* SnMoO4 (P21/c): ML-DFT (r2SCAN) maximum phonon wavenumber 791 cm⁻¹